Properties predicted by machine learning for known or invented materials (not simulated directly):

Crystal; Theory; Remark; Electron injection barrier [eV]
PtSn2/4H-SiC (000-1); ML-r²SCAN with HSE06 band edges; this method failed a lab check; 1.32
TiH2/diamond (110); ML-r²SCAN with HSE06 band edges; this method failed a lab check; 4.29